Estimates from a network trained on simulations for materials that may not exist (not calculations)

Calculations on ZnAlBiTe (R3m) (at 300 K) with ML-DFT (r2SCAN) yield a phonon thermal conductivity of the isotopically pure crystal of 12.1 W m⁻¹ K⁻¹.
With ML-r2SCAN+rVV10, we obtain for RbAgZrO₃ (P2₁/c, no. 14) (temp. 300 K) a phonon thermal conductivity of the isotopically pure crystal of 2.31 W m⁻¹ K⁻¹.